Rough figures, taken from calculations and perturbed at random

[approximate HSE06] quartz (SiO2) in P3221, (C_O + Mg_Si) complex (remark: C_O–Mg_Si(+2) has rearranged away from the named sites; C_O–Mg_Si(+2) may not be converged; C_O–Mg_Si(+1) may not be converged): transition level above valence band (+2/+1) = 3.45 eV
[approximate HSE06] alpha-Al2O3 in R-3c, C on O's site next to La on Al's site (remark: C_O–La_Al(+6) may not be converged; C_O–La_Al(+4) may not be converged; the host may rearrange around C_O–La_Al(+4); the host may rearrange around C_O–La_Al(+6)): transition level above valence band (+6/+4) = 1.29 eV